Estimates, from a fitted model

# ML-estimated bandgap [eV]; ML-estimated highest phonon frequency [cm-1]
Cu8As0.2Si0.8Se6: 1.30 400
BN0.81As0.19: 3.38 1200
Tl2Mg9In2S6Se7: 2.46 380
Ga0.68In0.32As0.4P0.6: 1.77 360
PrH2F: 2.57 1300
Ba0.8Cd0.2ZnSnS4: 2.81 400
Nb2Tl4O11: 2.45 790
Ca3SbN0.3P0.7: 1.27 350
Cu1.92S0.0072N0.0828O0.99: 2.45 720
CdAg2SiSe4: 2.01 430
Ba2MgTe3: 2.63 210
Al2O10Se2W: 3.89 1000
La3NiAlS7: 1.92 470
Bi3.2Sb0.8O7: 2.69 730
CaCeO3: 3.85 590
Zn0.89Cd0.11S: 3.37 340
BaGa4Te7 [Pc, monoclinic]: 1.58 240
Ag2Ge3Ga6Sn3Se19: 1.88 310
Li1.8O14Rb0.2SrTi6: 3.25 910
Si0.5Ge0.5S2: 3.55 540
BaGa2(P2O7)2: 5.83 1200
Sr7.5266Ba0.4804Ge2.043Bi7.949Se24: 0.74 220
KIn3Se5: 2.09 250
La0.3Al0.7N: 3.58 820